C17H15BrO3Ti (P21/c) by ML-HSE06 → estimated electronic band gap 3.4 eV
amorphous Zr43Sr37Sc20 oxide by ML-r²SCAN with HSE06's shift (remark: a learned potential made the glass; this method failed a lab check) → estimated band gap energy by the Tauc method 5.3 eV
Ti6AuSn (3 1 2) surface (Pm-3) by ML-r2SCAN → surface formation energy 2.0 J m⁻²
CaSi9Sn4H6Ru (F-43m) by ML-r2SCAN → electron effective mass 0.4 m₀
FrCeCl5 (C2/c) by ML-r²SCAN+rVV10 → estimated electronic band gap 1.6 eV
Na2S3O6 (Pnma) by ML-r2SCAN → electron effective mass 5 m₀
single-layer PtSe2 on an In(001) electrode by ML-r²SCAN+rVV10 → unrelaxed work of separation W_sep 0.5 J m⁻²
cubic BAs(110)/tetragonal CuInS2(110) heterostructure by ML-r²SCAN+rVV10 with HSE06 band edges → VBM of BAs relative to CuInS2 0.6 eV
Ag3VS4 (C2/c) by ML-r2SCAN → r2SCAN-BTE orientationally averaged lattice thermal conductivity at 300 K in the isotopically pure limit 0.6 W/(m K)
Ni(PO3)2 (C2/c) by ML-r²SCAN+U+rVV10 → estimated electronic band gap 4.7 eV
Sb in Rh at 750 K by ML-r2SCAN → Gibbs energy of GB segregation -0.7 eV
Y16.1Ti8.6Zr8.3Sr4.5O62.5 glass by ML-r2SCAN (remark: a learned potential made the glass) → static relative permittivity 20